Calculated results with some random noise added

approximate HSE06 predicts that the Sc_Hf-Ti_Hf complex in monoclinic HfO2 (remark: the host may rearrange around Sc_Hf–Ti_Hf(+1)) has a CBM-referenced depth of ε(+2/+1) of 5.67 eV.
approximate HSE06 gives the Mg_Al-Ti_Al pair in alpha-Al2O3 in R-3c a +1/0 level below the conduction band minimum of 7.57 eV.
approximate HSE06 gives the N_O-Sr_Zr complex in monoclinic ZrO2 (remark: N_O–Sr_Zr(+5) may not be converged) a transition level below conduction band (+5/+3) of 4.68 eV.